# Approximate values from a learned model for possibly hypothetical materials

SrCo$_2$Ge$_2$ in I4/mmm by ML-DFT-PBEsol => formation energy per atom -0.47 eV/atom
Bi$_3$InSi$_6$O$_{18}$ in P3 by ML-DFT-r2SCAN => estimated band gap E$_g$ 4.00 eV
amorphous B16Ge17Sb8Te59 by ML-r2SCAN+rVV10 (remark: a learned potential made the glass) => formation energy 0.05 eV/atom
C$_{12}$H$_{20}$O$_4$ in P2$_1$, Mn-on-H substitution by an ML model of the study of a defect (r2SCAN, against HSE06's band edges) (remark: further charges may be stable) => ΔH$_f$ of the defect at E$_F$ = E$_{VBM}$ + E$_g$/2 in its most favorable growth limit 3.03 eV
SrTi$_{0.5}$Sn$_{0.5}$O$_3$–LaScO$_3$ heterointerface (substrate: KTaO$_3$(001)) by an ML model of a dielectric-dependent hybrid with spin–orbit coupling (remark: this method failed a lab check) => valence band offset E$_v$(SrSn$_{0.5}$Ti$_{0.5}$O$_3$) − E$_v$(LaScO$_3$) -0.32 eV
YTa$_3$O$_9$ in C2/m, O vacancy by ML-DFT-HSE06 (remark: further charges may be stable) => (+/0) charge transition level above the VBM 4.00 eV
glassy hafnium silicon barium oxynitride (Si/(Hf+Si+Ba) = 0.34, Ba/(Hf+Si+Ba) = 0.05, N/(N+O) = 0.5) by ML-r2SCAN+rVV10 (remark: a learned potential made the glass) => elastic modulus 142 GPa
Cs$_2$WSe$_4$ in Pnma, (1 0 0)-oriented surface, from the bulk band edges by ML-r2SCAN+rVV10 => VBM depth below vacuum 4.86 eV
Pd$_2$AuAl in P4/mmm by ML-DFT-r2SCAN => modulus of rigidity (G) 57 GPa
silver tetrachloroaluminate in I$\bar{4}$ by ML-r2SCAN+rVV10 => formation energy per atom -1.45 eV/atom
PbTi$_3$O$_7$ in P2$_1$/m, Co-on-Pb substitution by ML-DFT-HSE06 (remark: further charges may be stable) => (+/0) charge transition level above the VBM 0.88 eV
AuSn$_3$Se$_4$ in I4/mmm, (1 0 3)-oriented surface by ML-r2SCAN+rVV10 => WF 4.62 eV
glassy scandium strontium hafnium aluminum oxynitride (Sr/(Sc+Sr+Hf+Al) = 0.27, Hf/(Sc+Sr+Hf+Al) = 0.23, Al/(Sc+Sr+Hf+Al) = 0.22, N/(N+O) = 0.48) by ML-DFT-r2SCAN (remark: a learned potential made the glass) => ε(0) 16.6
Fd-3m MgSc2S4(100) on Pnma SrCO3(101) by ML-r2SCAN+rVV10 with HSE06 band edges => valence band offset E$_v$(MgSc$_2$S$_4$) − E$_v$(SrCO$_3$) 1.34 eV
glassy Al$_{0.77}$Ti$_{0.18}$Si$_{0.05}$O$_{1.61}$ by ML-r2SCAN+rVV10 (remark: a learned potential made the glass) => elastic modulus 151 GPa
CrSr in P-6m2 by ML-DFT-r2SCAN => formation energy per atom 0.24 eV/atom